Machine-learning estimates, not calculations

According to ML-r2SCAN, As_Ga + V_Ga complex in charge state -1 in zinc-blende GaP has a migration barrier of 2.53 eV. According to ML-estimated HSE06, migration of interstitial Sn in ZnS (F-43m) (zinc-blende, charge 0) has a migration energy of 0.76 eV. At the ML-estimated r2SCAN level, mobile interstitial Pt in charge state +4 in α-Al2O3 shows a migration energy of 4.41 eV. According to ML-r2SCAN, Co in interstitial configuration in the 0 charge state in SiC (3C) has a migration energy of 1.66 eV. At the ML-estimated r2SCAN level, Cd_Ga + V_Ga complex in charge state -4 in wurtzite GaN shows a diffusion barrier of 2.17 eV. At the surrogate r2SCAN level, Pd migration by the vacancy mechanism in NiSi (Pnma) (orthorhombic, on Si's site, paired with a vacancy of Si) shows a migration energy of 1.86 eV. At the estimated r2SCAN level, C atom at an interstitial site in the +4 charge state in wurtzite BeO shows an activation energy for migration of 2.65 eV. At the estimated r2SCAN level, the Br interstitial with charge +3 in In2O3 (Ia-3) (bixbyite) shows a rate-limiting migration barrier of 1.47 eV. According to ML-estimated r2SCAN, the +1 state of Ru_i in ZnSe (zinc-blende) has a migration energy of 0.62 eV. At the estimated r2SCAN level, P_int in charge state +5 in CdTe (zinc-blende) shows a migration barrier of 1.72 eV. At the estimated HSE06 level, interstitial Ge in the 0 charge state in AlAs (zinc-blende) shows a migration enthalpy of 0.98 eV. At the ML-r2SCAN level, Te on the N site paired with a N vacancy with charge 0 in Si2N2O (orthorhombic) shows a hopping barrier for long-range diffusion of 4.6 eV.